Estimates for ideal, clean interfaces

At the ML-r2SCAN+rVV10 level, Fm-3m Pb(111) on I4/mmm Y2BiO2(103) shows a work of separation of 0.76 J m⁻².

At the ML-r2SCAN+rVV10 level, Co<sub>2</sub>Si(100) grown on cubic LaAlO<sub>3</sub>(110) (remark: this method failed a lab check: work of separation) shows a work of separation of 1.8 J m⁻².

According to ML-r2SCAN+rVV10, GaAs(111)B grown on MgBe<sub>2</sub>N<sub>2</sub>(0001) has a work of separation of 0.63 J m⁻².

At the ML-r2SCAN+rVV10 level, ZrGe<sub>2</sub>(001) grown on Tb<sub>2</sub>O<sub>2</sub>Te(102) (remark: this method failed a lab check: work of separation) shows a work of separation of 1.15 J m⁻².

According to ML-r2SCAN+rVV10, BaAg<sub>5</sub>(10-10) grown on HfN(100) has a work of separation of 1.62 J m⁻².

According to ML-r2SCAN+rVV10, Pnma ZrPtGe(001) on Fm-3m NaH(100) (remark: this method failed a lab check: work of separation) has a work of separation of 1.32 J m⁻².

According to ML-r2SCAN+rVV10, LaMg<sub>2</sub>(111) grown on Co<sub>2</sub>MnSn(110) has a work of separation of 2.49 J m⁻².

According to ML-r2SCAN+rVV10, RuAl(110)/monazite-structured LaPO<sub>4</sub>(010) (remark: this method failed a lab check: a work of adhesion's change between two substrates) has a work of separation of 0.71 J m⁻².

According to ML-r2SCAN+rVV10, Pm-3m VRh3(111) on Cmc21 Al4CO4(110) (remark: this method failed a lab check: work of separation) has a work of separation of 1.34 J m⁻².

At the ML-r2SCAN+rVV10 level, ZrW<sub>2</sub>(110) grown on NiGe(101) shows a work of separation of 4.31 J m⁻².

At the ML-r2SCAN+rVV10 level, Ba<sub>3</sub>MgNb<sub>2</sub>O<sub>9</sub>(11-20) grown on Cs<sub>2</sub>TeCl<sub>6</sub>(110) shows a work of separation of 0.6 J m⁻².

According to ML-r2SCAN+rVV10, Pm-3m YPd3(100) on Pm-3m ScPt3(100) has a work of separation of 4.65 J m⁻².

According to ML-r2SCAN+rVV10, P4/mmm Ca3BN3(110) on R-3 NaBiO3(0001) has a work of separation of 1.26 J m⁻².

According to ML-r2SCAN+rVV10, Pm-3m ScRh3(100) on I4/mmm ZrH2(101) has a work of separation of 3.83 J m⁻².

At the ML-r2SCAN+rVV10 level, ZrSi<sub>2</sub>(010) grown on MoC(10-11) shows a work of separation of 4.57 J m⁻².

According to ML-r2SCAN+rVV10, CoB(001) grown on Ti<sub>2</sub>GaC(0001) has a work of separation of 6 J m⁻².

At the ML-r2SCAN+rVV10 level, Sb(0001) on TiO2-ended BaTiO3(001) (cubic perovskite structure) (remark: this method failed a lab check: a work of adhesion's change between two substrates) shows a work of separation of 0.39 J m⁻².

At the ML-r2SCAN+rVV10 level, LaOF(101) grown on ThCu<sub>2</sub>P<sub>2</sub>(0001) shows a work of separation of 1.08 J m⁻².

According to ML-r2SCAN+rVV10, YCuO<sub>2</sub>(10-10) grown on RbLuO<sub>2</sub>(10-14) has a work of separation of 0.99 J m⁻².

At the ML-r2SCAN+rVV10 level, Sc<sub>5</sub>Ge<sub>3</sub>(0001) grown on Ti(0001) shows a work of separation of 3.42 J m⁻².

At the ML-r2SCAN+rVV10 level, ScN(100) grown on tetragonal BaTiO<sub>3</sub>(100) shows a work of separation of 1.41 J m⁻².

According to ML-r2SCAN+rVV10, Tl(0001) grown on SrSe(100) (remark: this method failed a lab check: work of separation) has a work of separation of 0.49 J m⁻².

According to ML-r2SCAN+rVV10, TaB(010) grown on ZrSe<sub>3</sub>(001) (remark: this method failed a lab check: work of separation) has a work of separation of 2.58 J m⁻².

According to ML-r2SCAN+rVV10, Co<sub>2</sub>MnSn(100) grown on PtAs<sub>2</sub>(100) (remark: this method failed a lab check: work of separation) has a work of separation of 3.19 J m⁻².